Task: estimate the ML-r2SCAN+rVV10 result for bilayer ScOCl (remark: this method failed a lab check).
Answer: reversible work of separation per unit interface area 0.209 J m⁻²

Q: What does ML-r2SCAN+rVV10 give for bilayer In2Se5 (remark: this method failed a lab check)?
A: The reversible work of separation per unit interface area is 0.317 J m⁻².

Task: estimate the ML-r2SCAN+rVV10 result for bilayer TaRuI4 (remark: this method failed a lab check).
Answer: reversible work of separation per unit interface area 0.253 J m⁻²

Q: What does ML-r2SCAN+rVV10 give for bilayer SiP (remark: this method failed a lab check)?
A: The reversible work of separation per unit interface area is 0.255 J m⁻².

Q: What does ML-r2SCAN+rVV10 give for bilayer Sc3Se4 (remark: this method failed a lab check)?
A: The reversible work of separation per unit interface area is 0.313 J m⁻².

Q: What does ML-r2SCAN+rVV10 give for bilayer In2Te3 (remark: this method failed a lab check)?
A: The reversible work of separation per unit interface area is 0.263 J m⁻².

Q: What does ML-r2SCAN+rVV10 give for bilayer CoBr3 (remark: this method failed a lab check)?
A: The reversible work of separation per unit interface area is 0.224 J m⁻².

Task: estimate the ML-r2SCAN+rVV10 result for bilayer Pt2TlSe3 (remark: this method failed a lab check).
Answer: reversible work of separation per unit interface area 0.478 J m⁻²

Q: What does ML-r2SCAN+rVV10 give for bilayer ZnC4H2O4(H2O)2 (remark: this method failed a lab check)?
A: The reversible work of separation per unit interface area is 0.621 J m⁻².

Task: estimate the ML-r2SCAN+rVV10 result for bilayer Bi2Te3 (remark: this method failed a lab check).
Answer: reversible work of separation per unit interface area 0.301 J m⁻²

Task: estimate the ML-r2SCAN+rVV10 result for bilayer NiC2N2Te2 (remark: this method failed a lab check).
Answer: reversible work of separation per unit interface area 0.256 J m⁻²

Task: estimate the ML-r2SCAN+rVV10 result for bilayer LiNbCl6 (remark: this method failed a lab check).
Answer: reversible work of separation per unit interface area 0.215 J m⁻²

Q: What does ML-r2SCAN+rVV10 give for bilayer Cu3S4 (remark: this method failed a lab check)?
A: The reversible work of separation per unit interface area is 0.427 J m⁻².

Q: What does ML-r2SCAN+rVV10 give for bilayer AlGeS (remark: this method failed a lab check)?
A: The reversible work of separation per unit interface area is 0.249 J m⁻².

Q: What does ML-r2SCAN+rVV10 give for bilayer MnAs2Se4 (remark: this method failed a lab check)?
A: The reversible work of separation per unit interface area is 0.307 J m⁻².

Task: estimate the ML-r2SCAN+rVV10 result for bilayer Nb3WSe8 (remark: this method failed a lab check).
Answer: reversible work of separation per unit interface area 0.371 J m⁻²

Q: What does ML-r2SCAN+rVV10 give for bilayer NiS3 (remark: this method failed a lab check)?
A: The reversible work of separation per unit interface area is 0.402 J m⁻².

Q: What does ML-r2SCAN+rVV10 give for bilayer IrSe2 (remark: this method failed a lab check)?
A: The reversible work of separation per unit interface area is 0.612 J m⁻².

Q: What does ML-r2SCAN+rVV10 give for bilayer Sn2Sb2Se5 (remark: this method failed a lab check)?
A: The reversible work of separation per unit interface area is 0.324 J m⁻².

Task: estimate the ML-r2SCAN+rVV10 result for bilayer HfSe3 (remark: this method failed a lab check).
Answer: reversible work of separation per unit interface area 0.339 J m⁻²

Task: estimate the ML-r2SCAN+rVV10 result for bilayer SnH4 (remark: this method failed a lab check).
Answer: reversible work of separation per unit interface area 0.188 J m⁻²

Q: What does ML-r2SCAN+rVV10 give for bilayer FeBr2 (remark: this method failed a lab check)?
A: The reversible work of separation per unit interface area is 0.214 J m⁻².

Q: What does ML-r2SCAN+rVV10 give for bilayer CaI2(H2O)2 (remark: this method failed a lab check)?
A: The reversible work of separation per unit interface area is 0.326 J m⁻².

Task: estimate the ML-r2SCAN+rVV10 result for bilayer MoSe2F2 (remark: this method failed a lab check).
Answer: reversible work of separation per unit interface area 0.280 J m⁻²

Q: What does ML-r2SCAN+rVV10 give for bilayer Zn3In2Te6 (remark: this method failed a lab check)?
A: The reversible work of separation per unit interface area is 0.298 J m⁻².

Q: What does ML-r2SCAN+rVV10 give for bilayer SnTe2 (remark: this method failed a lab check)?
A: The reversible work of separation per unit interface area is 0.323 J m⁻².

Q: What does ML-r2SCAN+rVV10 give for bilayer Pt2SbS2 (remark: this method failed a lab check)?
A: The reversible work of separation per unit interface area is 0.545 J m⁻².

Task: estimate the ML-r2SCAN+rVV10 result for bilayer NaInI4O12 (remark: this method failed a lab check).
Answer: reversible work of separation per unit interface area 0.756 J m⁻²

Task: estimate the ML-r2SCAN+rVV10 result for bilayer AlTe (remark: this method failed a lab check).
Answer: reversible work of separation per unit interface area 0.215 J m⁻²

Task: estimate the ML-r2SCAN+rVV10 result for bilayer MoSe3 (remark: this method failed a lab check).
Answer: reversible work of separation per unit interface area 0.336 J m⁻²

Task: estimate the ML-r2SCAN+rVV10 result for bilayer I2SbSe2 (remark: this method failed a lab check).
Answer: reversible work of separation per unit interface area 0.248 J m⁻²

Q: What does ML-r2SCAN+rVV10 give for bilayer FeCl3 (remark: this method failed a lab check)?
A: The reversible work of separation per unit interface area is 0.192 J m⁻².